| compound | symmetry | system | functional | remark | result |
|---|---|---|---|---|---|
| YAgTeSe | R-3m | - | ML-r2SCAN+rVV10 | - | electron band mass 0.67 m₀ |
| BaSe | R3c | - | ML-HSE | - | high-frequency relative permittivity 4.85 |
| Hf in contact with HfSiO4, interfacial oxygen 2 nm⁻² | - | - | ML-r²SCAN | a learned potential made the glass; this method failed a lab check | EWF 3.88 eV |
| La2PS | Pmmn | (001)-oriented surface | ML-r²SCAN | - | WF 2.21 eV |
| CsSr4YAs4 | P2/m | (001)-oriented surface | ML-r²SCAN | - | γ_surf 0.24 J m-2 |
| ZnTiO3 | C2/c | - | ML-DD-RSH-CAM with spin-orbit coupling | - | predicted band-gap energy 5.85 eV |
| Co3Ni4W | R-3m | (0001)-oriented surface | ML-r²SCAN | - | WF 4.93 eV |
| Ca2Al3Ag3Au4S10 | P-1 | - | ML-HSE | - | formation enthalpy -0.89 eV/atom |
| Y2Mg2In | P4/mbm | - | ML-r²SCAN | - | predicted band-gap energy 0.00 eV |
| Ca8Sc12B4Ir3RuRh16 | Pmmn | - | ML-r2SCAN, quasi-harmonic to first order | - | r2SCAN-calculated average linear thermal expansivity at T = 300 K 9.4 ×10⁻⁶ K⁻¹ |
| S-Ge-Te-Si glass (28 at.% Ge, 24 at.% Te and 18 at.% Si, balance S) | - | - | an ML model of a learned potential | - | mass density ρ_m 3.52 g/cm^3 |
| La2TiSb2RuO12 | P3 | - | ML-r²SCAN | - | static dielectric constant 19.3 |